formula; symmetry; system; theory; remark; result
tellurium(VI) oxide (TeO3); Im-3; (110)-oriented surface; ML-r²SCAN+rVV10; -; ionization potential 8.33 eV
hexagonal NbN(10-10)/cubic MnO(100) contact; -; -; ML-r²SCAN+rVV10 with HSE06 band edges; this method failed a lab check; electron barrier 1.63 eV